Machine-learning estimates, not calculations

surrogate r²SCAN+rVV10 gives I-4 Ti3Ge(110) on P63mc CdSe(11-20) (remark: this method failed a lab check: work of separation) a work of separation per unit area of 1.65 J/m².
surrogate r²SCAN+rVV10 gives Fm-3m Co2MnSn(111) on Cmcm CaAg(001) a work of separation per unit area of 2.68 J/m².
surrogate r²SCAN+rVV10 gives VB (101) covered by Y (0001) (remark: this method has passed no lab check, and failed one on pairs that react) an interface separation energy of 3.18 J/m².
surrogate r²SCAN+rVV10 gives tetragonal GeO$_{2}$ (110) covered by tetragonal La$_{2}$O$_{2}$Te (103) a work of separation per unit area of 1.05 J/m².